Surrogate-model predictions

When Ga on Si's site next to Sc on Si's site in α-quartz SiO2 in P3221 is calculated with ML-DFT-HSE06 (remark: shallow levels aren't counted), the transition level above valence band (-1/-2) is 3.27 eV.

When interstitial Co (Co_{i}) diffusion in θ-alumina (charge state +1) is calculated with ML-DFT-r2SCAN, the migration barrier is 0.36 eV.

When a substitutional C impurity at the O site paired with a substitutional Ca impurity at the Hf site in polar orthorhombic hafnium oxide in Pca21 is calculated with ML-DFT-HSE06, the binding energy (positive if they attract) (C_O(+4) + Ca_Hf(-2) → C_O–Ca_Hf(+2)) is 2.14 eV.

We ran ML-predicted DFT-HSE06 on a K interstitial defect paired with a K interstitial defect in GaN (gallium nitride) and found that its binding energy (positive if they attract) (K_i(+1) + K_i(+1) → K_i–K_i(+2)) is -0.31 eV.

When W migration by the vacancy mechanism in ZnSe in F-43m (zinc-blende, on Zn's site, paired with a vacancy of Zn, charge +2) is calculated with estimated DFT-HSE06, the migration barrier is 1.98 eV.

We ran estimated DFT-HSE06 on a substitutional La impurity at the Zr site paired with an O self-interstitial in monoclinic zirconia and found that its binding energy (positive if they attract) (La_Zr(0) + O_i(+2) → La_Zr–O_i(+2)) is 0.95 eV.

We ran estimated DFT-r2SCAN on interstitial Ru (Ru_{i}) diffusion in 4H-silicon carbide (charge state +1) and found that its migration barrier is 2.34 eV.

When v_{B}-mediated La_{B} diffusion in zincblende boron nitride (charge state -3) is calculated with estimated DFT-r2SCAN, the migration barrier is 3.89 eV.